Learned estimates of DFT results for known or invented materials.

Cs2SrPbCl6 (No. 225) by ML-r²SCAN+rVV10 => effective mass of holes 1.28 m_e
Pd2Si (11−21) with a Cd (0001) overlayer by ML-r²SCAN+rVV10 (remark: this method failed a lab check) => W_sep 1.76 J/m²
Au(001) on Ga-ended Ti2GaC(0001) (211 MAX structure) by ML-r²SCAN+rVV10 (remark: this method failed a lab check) => W_sep 2.76 J/m²
Na4Tl3CdS12 (Cm) by ML-DD-r²SCANH with spin-orbit coupling => predicted band gap 1.79 eV
Li2YAlS4 (No. 121), S_Al by ML-r²SCAN with HSE06 band edges (remark: further charges may be stable) => E(1+/0) - E_VBM 1.34 eV
gallium trichloride (No. 136) by ML-hybrid DFT (HSE06) => predicted band gap 5.10 eV
BaAlSiN3 (Cc), (010) surface by ML-DFT (r2SCAN) => ionization potential (IP) 3.27 eV
Au (110) contact to BaCu2Se2 (101) by ML-r²SCAN+rVV10 with HSE06 band edges (remark: this method failed a lab check) => electron Schottky barrier 1.14 eV
film of CaO (100) on CdO (100) by ML-r²SCAN+rVV10 (remark: this method failed a lab check) => W_sep 0.76 J/m²
silver metavanadate (No. 161), (12-32) slab by ML-DFT (r2SCAN) => ionization potential (IP) 6.60 eV
Rh2Si3Bi (No. 164) by ML-DFT (r2SCAN) => predicted band gap 0.00 eV
glassy Ge34Sb37Te29 by ML-r²SCAN with HSE06's shift (remark: a learned potential made the glass; this method failed a lab check) => predicted optical band gap E_g from the Tauc plot 0.27 eV
Ag2CdGeSe3S (No. 8), Sb_Ge by ML-hybrid DFT (HSE06) (remark: further charges may be stable) => E(0/1-) - E_VBM 1.04 eV
Sm3CoAlS7 (No. 173), N_S, in the growth that favours it most by ML-r²SCAN with HSE06 band edges (remark: further charges may be stable) => formation energy with the Fermi level at midgap 2.53 eV
Na9Li3BiNb3O16 (R3m), at 300 K by ML-r²SCAN+U => isotope-pure lattice thermal conductivity (LTC) 2.18 W/mK
film of LaCd (111) on Mg2SiO4 (010), fit 2 by ML-r²SCAN+rVV10 (remark: this method failed a lab check) => W_sep 1.50 J/m²